Crystal, Space group, System, Functional, Remark, Result
AgAlP2S6, P-31c, -, ML-r2SCAN+rVV10, without LO-TO splitting, maximum zone-center phonon frequency (no LO-TO splitting) 592 cm-1
ScFeCo, P-6m2, -, ML-HSE06, -, estimated bandgap 0.00 eV
a-Se0.59Ga0.23Ag0.12In0.06, -, -, ML-r2SCAN, a learned potential made the glass, static dielectric constant 14.5
Gd-Pd compound Gd4Pd3, R-3, (11-20) surface plane, ML-r2SCAN, -, specific surface energy 1.07 J m-2
MoN(0001)/Co(0001) interface, -, -, ML-r2SCAN+rVV10, this method failed a lab check, reversible work per unit area to separate the interface into two free surfaces 3.54 J m-2
NbC–Ga2AsSb(001) interface, -, -, ML-r2SCAN, -, interfacial energy γ 0.98 J m-2
NiGe(210)/Zn(0001) interface, -, -, ML-r2SCAN+rVV10, this method failed a lab check, reversible work per unit area to separate the interface into two free surfaces 1.65 J m-2
lanthanum beryllium vanadium sulfide La3BeVS7, P63, "(10-10) surface plane, from the bulk band edges", ML-r2SCAN, -, ionisation energy 3.87 eV
a-Si0.42La0.36Ta0.22O1.93, -, -, ML-r2SCAN, a learned potential made the glass, static dielectric constant 13.5
amorphous Si79B14Ca7 oxide, -, -, ML-r2SCAN+rVV10, a learned potential made the glass, ΔE_form -2.94 eV per atom
MnP2S6, C2, -, ML-HSE06, -, estimated bandgap 1.26 eV
Mg2Sn(110)/CsAu(100), -, -, ML-r2SCAN+rVV10 with HSE06 band edges, -, VBO (Mg2Sn − CsAu) 1.26 eV